Estimates for ideal, clean interfaces

formula & theory & remark & result \\
\hline
VTc(100) (Pm3̄m)/LaGa₂(0001) (P6/mmm) junction & ML-estimated r2SCAN+rVV10 & - & work of separation per unit area 4.2 J/m2 \\
ScPt(110) (Pm3̄m)/BeO(112̄0) (P6₃mc) junction & ML-estimated r2SCAN+rVV10 & this method failed a lab check: work of separation & work of separation per unit area 0.8 J/m2 \\
P63/mmc Ta4AlC3(0001) on I4/mmm NbGa3(101) & ML-estimated r2SCAN+rVV10 & - & work of separation per unit area 4 J/m2 \\
CuInO₂(011̄2) (R3̄m)/Tl₂PtCl₆(111) (Fm3̄m) junction & ML-estimated r2SCAN+rVV10 & - & work of separation per unit area 0.7 J/m2 \\
Si₂N₂O(100) (Cmc2₁)/MgTiO₃(011̄2) (R3̄) junction & ML-estimated r2SCAN+rVV10 & - & work of separation per unit area 3.2 J/m2 \\
Nb₃Te(111) (Pm3̄n)/HoMg(100) (Pm3̄m) junction & ML-estimated r2SCAN+rVV10 & - & work of separation per unit area 2.9 J/m2 \\
CoSn(202̄1) (P6/mmm)/BaTe(100) (Fm3̄m) junction & ML-estimated r2SCAN+rVV10 & this method failed a lab check: work of separation & work of separation per unit area 0.7 J/m2 \\
Fm-3m Ir(100) on I4/mcm TlInSe2(110) & ML-estimated r2SCAN+rVV10 & this method failed a lab check: work of separation & work of separation per unit area 2.3 J/m2 \\
NbSi₂(0001) (P6₂22)/ScAl₃(111) (Pm3̄m) junction & ML-estimated r2SCAN+rVV10 & - & work of separation per unit area 3.3 J/m2 \\
Pnma Ru4Si3(001) on Cmc21 Cs2S3(010) & ML-estimated r2SCAN+rVV10 & this method failed a lab check: work of separation & work of separation per unit area 0.8 J/m2 \\
Fm-3m YH2(111) on Pnma CaSc2O4(001) & ML-estimated r2SCAN+rVV10 & this method failed a lab check: work of separation & work of separation per unit area 1.2 J/m2 \\
V₃Ge(100) (Pm3̄n)/SiO₂(011̄1) (P3₂21) junction & ML-estimated r2SCAN+rVV10 & this method failed a lab check: work of separation & work of separation per unit area 2.1 J/m2 \\
Pd(110) (Fm3̄m)/Cu₂GeSe₃(010) (Cc) junction & ML-estimated r2SCAN+rVV10 & this method failed a lab check: work of separation & work of separation per unit area 2.5 J/m2 \\
CoSn₂(110) (I4/mcm)/TiSi₂(001) (Cmcm) junction & ML-estimated r2SCAN+rVV10 & - & work of separation per unit area 2 J/m2 \\
Nb₅N₆(101̄2) (P6₃/mcm)/CaF₂(111) (Fm3̄m) junction & ML-estimated r2SCAN+rVV10 & this method failed a lab check: work of separation & work of separation per unit area 0.9 J/m2 \\
KF(100) (Fm3̄m)/AlSb(100) (F4̄3m) junction & ML-estimated r2SCAN+rVV10 & - & work of separation per unit area 0.5 J/m2 \\
P3121 AlAsO4(01-12) on P212121 ZnO2H2(001) & ML-estimated r2SCAN+rVV10 & - & work of separation per unit area 1.7 J/m2 \\
TaB₂(0001) (P6/mmm)/YCu₅(101̄0) (P6/mmm) junction & ML-estimated r2SCAN+rVV10 & - & work of separation per unit area 3.6 J/m2 \\
Cr₃C(011) (Pnma)/TiSe₂(0001) (P3̄m1) junction & ML-estimated r2SCAN+rVV10 & - & work of separation per unit area 2.2 J/m2 \\
Fm-3m HfN(100) on Im-3m Na(100) & ML-estimated r2SCAN+rVV10 & - & work of separation per unit area 0.6 J/m2 \\
Ti₂InN(0001) (P6₃/mmc)/Cu₃Ge(001) (Pmmn) junction & ML-estimated r2SCAN+rVV10 & - & work of separation per unit area 4 J/m2 \\
film of Mo(110) on MgB-terminated MgB₂(101̄4) & ML-estimated r2SCAN+rVV10 & this method has passed no lab check, and failed one on pairs that react & interface separation energy 3.3 J/m2 \\
In₆WO₁₂(0001) (R3̄)/GaS(0001) (P6₃/mmc) junction & ML-estimated r2SCAN+rVV10 & - & work of separation per unit area 0.3 J/m2 \\
Nb₃Ge(100) (Pm3̄n)/Cu₂ZnGeS₄(001) (I4̄2m) junction & ML-estimated r2SCAN+rVV10 & this method failed a lab check: work of separation & work of separation per unit area 2.8 J/m2 \\